Output of a DFT surrogate for real and hypothetical materials (not first-principles results).

We ran ML-PBEsol + spin-orbit coupling on CaZnBi2 (I4/mmm, no. 139) and found that its ρ(300 K) is 38.7 μΩ-cm.
We ran ML-r²SCAN on ThTcCo (Imma, no. 74) and found that its ρ(300 K) is 43.5 μΩ-cm.
We ran ML-r²SCAN on P2MnRh2CuGa2 (P-4m2, no. 115) and found that its ρ(300 K) is 47 μΩ-cm.
We ran ML-r²SCAN on Cr47SiC48 (P-62m, no. 189) and found that its ρ(300 K) is 28.2 μΩ-cm.
When ScMnSi2Sn2Ru4 (P2/m, no. 10) is calculated with ML-r²SCAN, the ρ(300 K) is 38.6 μΩ-cm.
We ran ML-r²SCAN on Th2Fe4GeC2 (I4/mmm) and found that its ρ(300 K) is 69 μΩ-cm.
When TaNbMo2C2N2 (P3m1) is calculated with ML-r²SCAN, the ρ(300 K) is 39.4 μΩ-cm.
When Ti2WRe2C3 (C2/m, no. 12) is calculated with ML-GGA-PBEsol, the ρ(300 K) is 42.0 μΩ-cm.
When LaIrSiP (I4/m, no. 87) is calculated with ML-r²SCAN, the ρ(300 K) is 51 μΩ-cm.
We ran ML-GGA-PBEsol on Pd2Ga (P-62c, no. 190) and found that its ρ(300 K) is 14.5 μΩ-cm.
When YRh2Cu3 (P6/mmm) is calculated with ML-PBEsol + spin-orbit coupling, the ρ(300 K) is 24.3 μΩ-cm.
When HfVCr2AsP (Cmcm, no. 63) is calculated with ML-GGA-PBEsol, the ρ(300 K) is 100 μΩ-cm.
We ran ML-r²SCAN on Li4CoH4 (I4/m) and found that its ρ(300 K) is 22.3 μΩ-cm.
When Y2Pd2In (P4/mbm, no. 127) is calculated with ML-r²SCAN, the ρ(300 K) is 34.5 μΩ-cm.
We ran ML-GGA-PBEsol on Sn3PdN (Pm-3m) and found that its ρ(300 K) is 30.3 μΩ-cm.
We ran ML-GGA-PBEsol on CaPt3Sn2 (P3m1, no. 156) and found that its ρ(300 K) is 19.0 μΩ-cm.
When Sc4Nb2Al3C3 (C2/c, no. 15) is calculated with ML-r²SCAN, the ρ(300 K) is 53 μΩ-cm.
When Sc7BiP5 (Cmcm, no. 63) is calculated with ML-GGA-PBEsol, the ρ(300 K) is 48 μΩ-cm.
We ran ML-r²SCAN on Y4MnZn (C2/c, no. 15) and found that its ρ(300 K) is 177 μΩ-cm.
When Y3In4Ge (I4/mcm, no. 140) is calculated with ML-r²SCAN, the ρ(300 K) is 94 μΩ-cm.
When ZrNiBeB (Cmcm, no. 63) is calculated with ML-r²SCAN, the ρ(300 K) is 22.9 μΩ-cm.
We ran ML-r²SCAN on Sn2KAg9Au6 (P6/mmm, no. 191) and found that its ρ(300 K) is 13.2 μΩ-cm.
When Y2ZnSi3IrPt3 (P21/m, no. 11) is calculated with ML-r²SCAN, the ρ(300 K) is 34.1 μΩ-cm.
We ran ML-r²SCAN on Li2NbGaFe2Pt (Cm, no. 8) and found that its ρ(300 K) is 62 μΩ-cm.